Estimates from a network trained on simulations for known or invented materials (not first-principles results):

We ran ML-r2SCAN on CaTeO3 (No. 14) and found that its energy separation to the next conduction band is 0.02 eV. When RbKCdPb intermetallic (No. 40) is calculated with ML-r2SCAN, the energy separation to the next conduction band is 0.26 eV. We ran ML-r2SCAN on Mn4Hg2Sb6N2O23 (I23) and found that its energy separation to the next conduction band is 0.61 eV. When KCa12Si4O18(SeO4)2F (No. 166) is calculated with ML-r2SCAN, the energy separation to the next conduction band is 0.83 eV. When B8H20N6S2 (No. 9) is calculated with ML-r²SCAN+rVV10, the energy separation to the next conduction band is 0.08 eV. When YHfF7 (yttrium hafnium fluoride) (No. 4) is calculated with ML-r2SCAN, the energy separation to the next conduction band is 0.04 eV. When Nd4SiO8 (No. 62) is calculated with ML-r2SCAN, the energy separation to the next conduction band is 0.10 eV. When CaHf(AsO4)2 (No. 12) is calculated with ML-r2SCAN, the energy separation to the next conduction band is 1.03 eV.